{"compound": "BiAgCd2S4", "space_group": "#42", "system": "Cd-on-Bi antisite defect (Cd_{Bi})", "method": "ML-DD-RSH-CAM", "remark": "further charges may be stable", "transition level above valence band (0/-1) [eV]": 0.2}
{"compound": "HfS2", "space_group": "Pbca", "system": "S vacancy", "method": "ML-DD-RSH-CAM", "remark": "further charges may be stable", "transition level above valence band (0/-1) [eV]": 2.3}
{"compound": "MgAs4", "space_group": "#92", "system": "Sn atom occupying an As lattice site (Sn_{As})", "method": "ML-r2SCAN with HSE06 band edges", "remark": "further charges may be stable", "transition level above valence band (0/-1) [eV]": 0.2}
{"compound": "IrRuBiBa3O9", "space_group": "#9", "system": "vacancy on the Ba sublattice (V_{Ba})", "method": "ML-r2SCAN with HSE06 band edges", "remark": "further charges may be stable", "transition level above valence band (0/-1) [eV]": 0.3}
{"compound": "Mn3Ge2O10", "space_group": "#8", "system": "Co atom occupying a Mn lattice site (Co_{Mn})", "method": "ML-HSE", "remark": "further charges may be stable", "transition level above valence band (0/-1) [eV]": 1.5}
{"compound": "Ag2In2TeS3", "space_group": "C2/c", "system": "S on In's site", "method": "ML-HSE", "remark": "further charges may be stable", "transition level above valence band (0/-1) [eV]": 0.7}
{"compound": "AlInN2", "space_group": "#122", "system": "Ge atom occupying a N lattice site (Ge_{N})", "method": "ML-HSE", "remark": "further charges may be stable", "transition level above valence band (0/-1) [eV]": 2.1}
{"compound": "InMg2CuS4", "space_group": "#121", "system": "Cu-on-Mg antisite defect (Cu_{Mg})", "method": "ML-HSE", "remark": "further charges may be stable", "transition level above valence band (0/-1) [eV]": 0.9}
{"compound": "aluminum nitride", "space_group": "#186", "system": "Be atom occupying an Al lattice site (Be_{Al})", "method": "ML-PBE0", "remark": "further charges may be stable", "transition level above valence band (0/-1) [eV]": 1.3}
{"compound": "CuInW2O8", "space_group": "C2/c", "system": "F on O's site", "method": "ML-DD-RSH-CAM", "remark": "further charges may be stable", "transition level above valence band (0/-1) [eV]": 2.3}
{"compound": "Cd3MgS4", "space_group": "#215", "system": "Li atom occupying a Cd lattice site (Li_{Cd})", "method": "ML-r2SCAN+rVV10 with HSE06 band edges", "remark": "further charges may be stable", "transition level above valence band (0/-1) [eV]": 0.5}
{"compound": "CuSi2AgTeSe3", "space_group": "#113", "system": "vacancy on the Si sublattice (V_{Si})", "method": "ML-r2SCAN with HSE06 band edges", "remark": "further charges may be stable", "transition level above valence band (0/-1) [eV]": 0.4}
{"compound": "CN", "space_group": "P63/mmc", "system": "Al on C's site", "method": "ML-DD-RSH-CAM", "remark": "further charges may be stable", "transition level above valence band (0/-1) [eV]": 2.2}
{"compound": "magnesium chromite", "space_group": "#227", "system": "interstitial H (H_{i})", "method": "ML-r2SCAN with HSE06 band edges", "remark": "further charges may be stable", "transition level above valence band (0/-1) [eV]": 3.4}
{"compound": "Ca3SiO", "space_group": "Pnma", "system": "N on O's site", "method": "ML-HSE", "remark": "further charges may be stable", "transition level above valence band (0/-1) [eV]": 0.0}
{"compound": "germanium(IV) nitride", "space_group": "#159", "system": "Os atom occupying a Ge lattice site (Os_{Ge})", "method": "ML-HSE", "remark": "further charges may be stable", "transition level above valence band (0/-1) [eV]": 3.2}
{"compound": "CsPrTe2O6", "space_group": "#164", "system": "vacancy on the Te sublattice (V_{Te})", "method": "ML-r2SCAN with HSE06 band edges", "remark": "further charges may be stable; 4f levels left out", "transition level above valence band (0/-1) [eV]": 2.4}
{"compound": "LaN", "space_group": "Fm-3m", "system": "interstitial N", "method": "ML-DD-RSH-CAM", "remark": "further charges may be stable", "transition level above valence band (0/-1) [eV]": 0.7}
{"compound": "Ba2OCN2", "space_group": "#166", "system": "N-on-O antisite defect (N_{O})", "method": "ML-HSE", "remark": "further charges may be stable", "transition level above valence band (0/-1) [eV]": 2.0}
{"compound": "Ge4Se9", "space_group": "#29", "system": "N atom occupying a Se lattice site (N_{Se})", "method": "ML-DD-RSH-CAM", "remark": "further charges may be stable", "transition level above valence band (0/-1) [eV]": 1.4}
{"compound": "Cu2MgSiSe2S2", "space_group": "Fmm2", "system": "P on Si's site", "method": "ML-r2SCAN with HSE06 band edges", "remark": "further charges may be stable", "transition level above valence band (0/-1) [eV]": 1.6}
{"compound": "CdGeSe3", "space_group": "#61", "system": "vacancy on the Cd sublattice (V_{Cd})", "method": "ML-HSE", "remark": "further charges may be stable", "transition level above valence band (0/-1) [eV]": 0.7}
{"compound": "PuLa2Cs3S6", "space_group": "#12", "system": "vacancy on the La sublattice (V_{La})", "method": "ML-HSE", "remark": "further charges may be stable", "transition level above valence band (0/-1) [eV]": 0.8}
{"compound": "Cu2CdGeS4", "space_group": "P63/mmc", "system": "S vacancy", "method": "ML-r2SCAN with HSE06 band edges", "remark": "further charges may be stable", "transition level above valence band (0/-1) [eV]": 1.3}